Estimates for ideal, clean interfaces

| Formula | Theory | Remark | Work of separation [J/m²] |
|---|---|---|---|
| matlockite-type BaHBr(001)/tetragonal BPO4(100) junction | estimated r2SCAN+rVV10 | - | 0.24 |
| Ni(001) on MoN-terminated MoN(11−20) | estimated r2SCAN+rVV10 | this method has passed no lab check, and failed one on pairs that react | 3.78 |
| orthorhombic CoB(110)/cubic CuI(100) junction | estimated r2SCAN+rVV10 | this method failed a lab check: work of separation | 1.3 |
| monoclinic AlNbO4(20-1)/orthorhombic YCuS2(101) junction | estimated r2SCAN+rVV10 | - | 0.75 |
| M-GdNbO4(110)/cubic RbCl(100) junction | estimated r2SCAN+rVV10 | - | 0.67 |
| hexagonal ZrNi3(10-10)/hexagonal MoS2(0001) junction | estimated r2SCAN+rVV10 | this method failed a lab check: work of separation | 1.67 |
| rhombohedral GeTe(11-20)/rhombohedral KErS2(10-14) junction | estimated r2SCAN+rVV10 | - | 0.47 |
| orthorhombic CuSe2(101)/NaCl-type PaAs(100) junction | estimated r2SCAN+rVV10 | - | 2.38 |
| orthorhombic PdSi(011)/hexagonal ZrB2(11-20) junction | estimated r2SCAN+rVV10 | - | 3.83 |
| orthorhombic Te2SO7(010)/tetragonal KGa3(112) junction | estimated r2SCAN+rVV10 | - | 0.57 |
| hexagonal Mg(0001)/cubic RuAl(111) junction | estimated r2SCAN+rVV10 | - | 3.28 |
| F-43m CdTe(100) on Fm-3m NaCl(100) | estimated r2SCAN+rVV10 | - | 0.24 |
| I4/mcm TiSb2(112) on P63/mmc Ti2AlC(0001) | estimated r2SCAN+rVV10 | - | 3.37 |
| cubic ZnS(110)/trigonal CaCd2As2(0001) junction | estimated r2SCAN+rVV10 | - | 0.57 |
| Mo(110) on Al-terminated AlB2(0001) | estimated r2SCAN+rVV10 | this method has passed no lab check, and failed one on pairs that react | 4.68 |
| MgCu2-type YNi2(111)/tetragonal Zr2Ni(110) junction | estimated r2SCAN+rVV10 | - | 4.23 |
| B2 TbZn(111)/hexagonal ScB2(10-11) junction | estimated r2SCAN+rVV10 | - | 2.59 |
| cubic YIr2(111)/orthorhombic PtSi(100) junction | estimated r2SCAN+rVV10 | - | 3.72 |
| Fm-3m Ag(110) on Pm-3m YbPd(111) | estimated r2SCAN+rVV10 | - | 2.4 |
| CrB-type NiB(010)/cubic perovskite KTaO3(100) junction | estimated r2SCAN+rVV10 | this method failed a lab check: work of separation | 0.4 |
| α-Co2Si(001)/cubic HfRu(100) junction | estimated r2SCAN+rVV10 | - | 4.78 |
| R-3m MoB2(10-14) on I41/amd Sn(100) | estimated r2SCAN+rVV10 | - | 1.94 |
| sillenite-type Bi12GeO20(110)/cubic ZrO2(110) junction | estimated r2SCAN+rVV10 | - | 1.48 |
| cubic YH2(111)/rhombohedral Ga3PO7(11-20) junction | estimated r2SCAN+rVV10 | this method failed a lab check: work of separation | 2.57 |
| hexagonal CdS(0001)A/rhombohedral RbLuSe2(0001) junction | estimated r2SCAN+rVV10 | - | 0.34 |
| Fm-3m ZrB12(100) on Pnna GeAsSe(001) | estimated r2SCAN+rVV10 | this method failed a lab check: work of separation | 0.92 |
| orthorhombic PtSi(101)/tetragonal Nb5Se4(110) junction | estimated r2SCAN+rVV10 | - | 1.51 |
| trigonal PtSe2(0001)/t-ZrO2(101) junction | estimated r2SCAN+rVV10 | this method failed a lab check: work of separation | 0.57 |
| P63/mmc CuAlO2(10-10) on Pnma CaZrO3(010) | estimated r2SCAN+rVV10 | - | 1.06 |
| tetragonal MoB(001)/cubic CuBr(110) junction | estimated r2SCAN+rVV10 | this method failed a lab check: work of separation | 1.44 |
| Pnma NiSi(001) on P-3m1 SnSe2(0001) | estimated r2SCAN+rVV10 | this method failed a lab check: work of separation | 1.11 |
| orthorhombic CoGe2(201)/rhombohedral NaRhO2(0001) junction | estimated r2SCAN+rVV10 | this method failed a lab check: work of separation | 0.89 |